(110) zirconium oxysulfide surface (P2<sub>1</sub>3, #198), from the bulk band edges by ML-DFT-HSE06 → ionization energy 7.07 eV
Sr5Sn2Sb6 (Pbam), (010) surface, from the bulk band edges by ML-DFT-r2SCAN → ionization energy 2.53 eV
(010) Cu1 F1 O3 V1 surface (P-1, #2), from the bulk band edges by ML-DFT-HSE06 → ionization energy 8.56 eV
(001) As3 Sb1 Sn2 Zn2 surface (C2, #5), from the bulk band edges by ML-DFT-HSE06 → ionization energy 4.62 eV
Na2CuV2Ga4F6·2H2O (P21/c), (001) surface, from the bulk band edges by ML-DFT-HSE06 → ionization energy 4.25 eV
(101) intermetallic K<sub>4</sub>Pb<sub>9</sub> surface (P2<sub>1</sub>/m, #11), from the bulk band edges by ML-r2SCAN+rVV10 → ionization energy 3.14 eV
lithium silver selenide Li<sub>5</sub>AgSe<sub>3</sub> (C2/c, #15), (20-1) facet, from the bulk band edges by ML-DFT-r2SCAN → ionization energy 4.41 eV
silver tin phosphide Ag<sub>3</sub>SnP<sub>7</sub> (P2<sub>1</sub>/m, #11), (001) facet, from the bulk band edges by ML-DFT-r2SCAN → ionization energy 4.66 eV
barium titanium oxide Ba<sub>3</sub>Ti<sub>4</sub>O<sub>9</sub> (C2, #5), (100) facet, from the bulk band edges by ML-DFT-HSE06 → ionization energy 2.80 eV
manganese hafnium oxide MnHf<sub>2</sub>O<sub>4</sub> (Pbcm, #57), (100) facet, from the bulk band edges by ML-DFT-HSE06 → ionization energy 3.93 eV
(001) MnSeO<sub>3</sub>·3H<sub>2</sub>O surface (P2<sub>1</sub>/c, #14), from the bulk band edges by ML-DFT-HSE06 → ionization energy 6.29 eV
(011) CuC<sub>2</sub>N<sub>8</sub>·H<sub>2</sub>O surface (C2/c, #15), from the bulk band edges by ML-DFT-HSE06 → ionization energy 8.09 eV
magnesium titanium oxide Mg<sub>2</sub>Ti<sub>3</sub>O<sub>8</sub> (Pmn2<sub>1</sub>, #31), (010) facet, from the bulk band edges by ML-DFT-HSE06 → ionization energy 8.32 eV
(130) Ga2 Ge1 O8 Si1 Sr1 surface (C2/c, #15), from the bulk band edges by ML-DFT-HSE06 → ionization energy 8.58 eV
IO2F3 (P21/c), (100) surface, from the bulk band edges by ML-DFT-HSE06 → ionization energy 10.16 eV
(110) Cu2 F45 O5 P3 surface (Cm, #8), from the bulk band edges by ML-r2SCAN+rVV10 → ionization energy 9.27 eV
cesium hexafluorotantalate(V) (P4<sub>2</sub>/mcm, #132), (110) facet, from the bulk band edges by ML-DFT-r2SCAN → ionization energy 9.76 eV
(0001) lithium phosphide surface (P6<sub>3</sub>/mmc, #194), from the bulk band edges by ML-DFT-HSE06 → ionization energy 3.28 eV
(001) olivine-type CaCoGeO<sub>4</sub> surface, from the bulk band edges by ML-r2SCAN+U → ionization energy 5.79 eV
ZnGeTeO6 (P-31c), (2-1-12) surface, from the bulk band edges by ML-DFT-HSE06 → ionization energy 9.28 eV
BaLaGaS4 (P21/m), (10-2) surface, from the bulk band edges by ML-DFT-r2SCAN → ionization energy 4.63 eV
cesium copper hafnium sulfide CsCuHfS<sub>3</sub> (Cmcm, #63), (010) facet, from the bulk band edges by ML-DFT-r2SCAN → ionization energy 1.72 eV
(11-20) Ga4 P4 S1 Zn1 surface (R3m, #160), from the bulk band edges by ML-DFT-r2SCAN → ionization energy 5.49 eV
(011) Al1 C2 Na1 O6 surface (P2<sub>1</sub>/c, #14), from the bulk band edges by ML-DFT-r2SCAN → ionization energy 7.56 eV
(110) bismuth niobate surface (C2/c, #15), from the bulk band edges by ML-DFT-HSE06 → ionization energy 6.09 eV
(001) O5 Si2 Zn1 surface (Cmcm, #63), from the bulk band edges by ML-DFT-HSE06 → ionization energy 7.86 eV
sodium rhenium fluoride Na<sub>2</sub>ReF<sub>6</sub> (Fm-3m, #225), (110) facet, from the bulk band edges by ML-DFT-HSE06 → ionization energy 7.77 eV
SHPO4 (R-3), (01-12) surface, from the bulk band edges by ML-DFT-HSE06 → ionization energy 8.74 eV
(100) uranium(VI) oxide surface (P2<sub>1</sub>2<sub>1</sub>2<sub>1</sub>, #19), from the bulk band edges by ML-DFT-r2SCAN → ionization energy 7.67 eV
(010) As1 Cs1 S1 surface (Pbca, #61), from the bulk band edges by ML-DFT-r2SCAN → ionization energy 3.52 eV
(10-1) thallium gallium diselenide surface (C2/m, #12), from the bulk band edges by ML-DFT-HSE06 → ionization energy 5.27 eV
(001) La1 Na1 Ni1 O6 W1 surface (P2<sub>1</sub>/m, #11), from the bulk band edges by ML-DFT-HSE06 → ionization energy 5.95 eV